compound & space group & system & theory & surface energy γ [J m-2] \\
\hline
Ge8LaSr3(21-31) slab & R32 & - & ML-r²SCAN & 0.63 \\
Al7F30KSi2(0001) slab & R-3m & - & ML-r²SCAN & 0.49 \\
Al2Be2O5(011) slab & C2221 & - & ML-r²SCAN & 1.68 \\
F2O3V2(101) slab & P-1 & - & ML-r²SCAN+U & 0.49 \\
KIn5Te6 & P-3m1 & (0001) surface & ML-r²SCAN+rVV10 & 0.41 \\
Ag2Hg2Nd15Sb(01-15) slab & R-3c & - & ML-r²SCAN+rVV10 & 1.09 \\
TmSc3O6 & F-43m & (331) surface & ML-r²SCAN & 1.39 \\
Fe6Mn3Ni5Pt10(001) slab & I4/mmm & - & ML-r²SCAN & 1.92 \\